Machine-learning estimates, not calculations

Compound & Theory & Work of separation [J/m²] \\
\hline
monoclinic Pt3Si(11-1) with a fcc Pt(111) overlayer & surrogate r2SCAN+rVV10 & 3.85 \\
tetragonal Co2B(101) with a TaN(10-11) (P-6m2) overlayer & surrogate r2SCAN+rVV10 & 4.44 \\
F-43m BP(111)B on P63/mmc MoTe2(0001) & surrogate r2SCAN+rVV10 & 0.41 \\
P63/mmc Tb(10-11) on R-3m LiPb(10-11) & surrogate r2SCAN+rVV10 & 2.16 \\